Output of a DFT surrogate for real and hypothetical materials

- amorphous Al0.5B0.5O0.91N0.39 on 4H-SiC: ML-r2SCAN with hybrid band edges (remark: a learned potential made the glass; this method failed a lab check) electron tunneling barrier 1.77 eV
- amorphous Zr60La19Co14Al7 oxide: ML-r2SCAN with HSE06's shift (remark: a learned potential made the glass; this method failed a lab check) predicted band gap energy by the Tauc method 4.59 eV
- ScP3S6 (P21/m, #11): ML-HSE06 predicted electronic band gap 1.18 eV
- Ca2N on c-BN (110): ML-r2SCAN with HSE06 band edges (remark: this method failed a lab check) electron Schottky barrier 2.00 eV
- Zn2CaF11 (I4/mcm, #140): ML-r2SCAN unscreened plasma frequency 1.44 eV
- Al9NiSr (P63/mmc, #194), (10-10) face: ML-r2SCAN r²SCAN adsorption energy of H -0.35 eV
- Sc6PTe3Se2 (C2/m, #12): ML-r2SCAN predicted electronic band gap 0.00 eV
- Ag3Sc2YSr3Te9 (Cm, #8), at 300 kelvin: ML-r2SCAN monoisotopic lattice thermal conductivity 0.63 W/(m K)